| formula | symmetry | system | theory | remark | result |
|---|---|---|---|---|---|
| Li2CoCl4 | P2/m | - | ML-r2SCAN+rVV10 | without LO-TO splitting | highest phonon wavenumber at q = 0 (without LO–TO splitting) 338 cm-1 |
| Ti5Si2Bi | I4/mcm, No. 140 | - | ML-DFT (r2SCAN) | - | estimated band gap 0.00 eV |
| Se12H8F2N2 | P2_1/c, No. 14 | - | ML-r2SCAN+rVV10 | - | incompressibility 13.7 GPa |
| dimagnesium carbide | Fm-3m, No. 225 | boron at the carbon position | ML-DD-RSH-CAM | further charges may be stable | (+/0) thermodynamic transition level above the valence band edge 0.38 eV |
| crystalline Re3Cr electrode on a-SiO2 | - | - | ML-DFT (r2SCAN) | a learned potential made the glass; this method failed a lab check | effective work function 4.50 eV |
| non-crystalline In2O3–SnO2–Nb2O5 (33.8 mol% In2O3, 49.6 mol% SnO2, 16.5 mol% Nb2O5) | - | - | ML-DFT (r2SCAN) | a learned potential made the glass | static dielectric constant 17.1 |
| MgHfN2 | R-3m, No. 166 | - | ML-hybrid DFT (HSE06) | - | optical dielectric constant 6.64 |
| non-crystalline P0.57Sc0.43O1.69N0.25 | - | - | ML-DFT (r2SCAN) | a learned potential made the glass | static dielectric constant 9.5 |